Estimates from a network trained on simulations for materials that may not exist (not calculations)

Compound & Symmetry & Functional & Result \\
\hline
Zn4FeSe5 & R3m & ML-HSE & ε$_{inf}$ 6.0 \\
NaTm$_3$SO$_4$ & Cm, No. 8 & ML-r²SCAN & ε$_{inf}$ 4.1 \\
BeAs$_2$ (beryllium arsenide) & C2/c, No. 15 & ML-r²SCAN & ion-clamped dielectric constant (r²SCAN) 12 \\
Ag$_7$LiGe$_4$Se$_4$S$_8$ & P1, No. 1 & ML-r²SCAN & ion-clamped dielectric constant (r²SCAN) 7.1 \\
BaSc2Si3O10 & Cmc21 & ML-HSE & ε$_{inf}$ 3.0 \\
Nd$_2$CuBiSe$_5$ (neodymium copper bismuth selenide) & Pnma, No. 62 & ML-r²SCAN & ε$_{inf}$ 12 \\
Rb2NiF4 & I4/mmm & ML-r2SCAN+U and HSE06 & ε$_{inf}$ 2.2 \\
Hg$_2$ReO$_5$ (mercury rhenium oxide) & P$\bar{1}$, No. 2 & ML-HSE & ε$_{inf}$ 4.1 \\
Cr$_2$SnO$_4$ (chromium tin oxide) & R$\bar{3}$m, No. 166 & ML-HSE & ε$_{inf}$ 5.3 \\
FeIrPb4O9 & Pbcn & ML-r2SCAN and HSE06 & ε$_{inf}$ 8 \\
Al$_2$Ga$_4$Ge$_3$Te$_3$ & Cmme, No. 67 & ML-r2SCAN and r2SCAN+rVV10 & ε$_{inf}$ 12 \\
CsRbLi2Zn3S5 & I-4 & ML-r²SCAN & ion-clamped dielectric constant (r²SCAN) 4.3 \\
CsSmSiSe$_4$ & P2$_1$2$_1$2$_1$, No. 19 & ML-r2SCAN+rVV10 and HSE06 & ε$_{inf}$ 4.8 \\
Ta$_3$Mn$_3$CuP$_3$S$_{12}$O$_{12}$ & C2/c, No. 15 & ML-HSE & ε$_{inf}$ 4.1 \\
K$_2$WO$_4$ (potassium tungsten oxide) & Fd$\bar{3}$m, No. 227 & ML-r²SCAN & ion-clamped dielectric constant (r²SCAN) 2.6 \\
La$_3$MoS$_6$ (lanthanum molybdenum sulfide) & P2/m, No. 10 & ML-r2SCAN and r2SCAN+rVV10 & ε$_{inf}$ 8 \\
Sr$_2$Np$_2$Ga$_2$Pd$_5$O$_{21}$ & P$\bar{3}$1c, No. 163 & ML-HSE & ε$_{inf}$ 5.0 \\
ScNbCo2Sb2 & Pmn21 & ML-r2SCAN and r2SCAN+rVV10 & ε$_{inf}$ 18 \\
KBe$_4$SbO$_7$ & P6$_3$mc, No. 186 & ML-HSE & ε$_{inf}$ 3.1 \\
Gd$_3$(BO$_3$)S$_3$ & P$\bar{1}$, No. 2 & ML-HSE & ε$_{inf}$ 5.3 \\
BaScSe$_3$ (barium scandium selenide) & C2/m, No. 12 & ML-r2SCAN and r2SCAN+rVV10 & ε$_{inf}$ 6.9 \\
Sr2MgHfS5 & Cmc21 & ML-HSE & ε$_{inf}$ 5.2 \\
Li$_2$MgNi$_3$O$_8$ (lithium magnesium nickel oxide) & R$\bar{3}$m, No. 166 & ML-r2SCAN and PBEsol+U & ε$_{inf}$ 8 \\
TlPr2CuS4 & Cmcm & ML-r²SCAN & ε$_{inf}$ 7.2 \\